Estimated by a model fitted to DFT

We ran ML-predicted HSE06 on a defect pair of Fe incorporated on the Al sublattice and Mn incorporated on the Al sublattice in wurtzite AlN (P6$_3$mc, #186) and found that its binding energy (positive if they attract) (between neutral defects) is 0.23 eV.